Crystal  Symmetry  System  Method  Surface energy γ [J/m2]
CuZnTa2O7  Pca21  (110) surface  ML-r2SCAN+U  1.2